| compound | symmetry | system | functional | result |
|---|---|---|---|---|
| ZrPtIn2 | P4/mmm | - | ML-r²SCAN | optical reflectivity R at 450 nm 47.3 % |
| Ba2RaSiP2O12 | P-1 | at 300 K | ML-r2SCAN+rVV10 | mode-heat-capacity-weighted average anharmonic linewidth as a percentage of frequency 4.72 |
| Ru3IrO8 | Immm | neutral V_Ru, Ru-rich | ML-r²SCAN | formation energy without structural relaxation 6.0 eV |
| SiH9Ru2C7I | P-1 | - | ML-r²SCAN | band gap E_g neglecting spin-orbit coupling (r2SCAN) 2.11 eV |